Estimated by a model fitted to DFT

We ran estimated r2SCAN+rVV10 on Na(110) on HfO2(100) (polar orthorhombic hafnia structure) (remark: this method failed a lab check: a work of adhesion's change between two substrates) and found that its reversible work per unit area to separate the interface into two free surfaces is 0.9 J/m2. We ran estimated r2SCAN+rVV10 on Ta2AlC(0001) [P6_3/mmc]/Ti2AlC(0001) [P6_3/mmc] and found that its work per unit area to separate the interface into two free surfaces is 5.67 J/m2.